# Neural-network predictions for possibly hypothetical materials (not first-principles results)

| crystal | space group | theory | result |
|---|---|---|---|
| LaMgAlBi3 | P4/mmm | ML-r2SCAN+rVV10 | spectral reflectance R(λ) at 633 nm 54.1 % |
| Nb-V-Ir compound Nb2VIr | Ama2 | ML-r²SCAN | net spin moment 0.000 μB per atom |